Crystal & Symmetry & Method & Estimated energy gap [eV] \\
\hline
hexagonal CBr2 & P6_3/mmc & ML-optB86b-vdW & 2.52 \\
K3CuGeSi3 & R3 & ML-r²SCAN & 1.24 \\
orthorhombic Zn-Ga compound ZnGa3 & Cmmm & ML-r²SCAN & 0.00 \\
orthorhombic CaKI2Br & Cmcm & ML-r2SCAN+rVV10 & 4.11 \\
tetragonal Ca2ZnNi2N3 (calcium zinc nickel nitride) & P4/mmm & ML-r²SCAN & 0.00 \\
orthorhombic Ca2Cs11TeF13 & Imm2 & ML-r2SCAN+rVV10 & 2.53 \\
triclinic Al11Be2MgY3N16 & P-1 & ML-r²SCAN & 3.14 \\
Ca3AgNbO6 & I-4 & ML-r²SCAN & 2.65 \\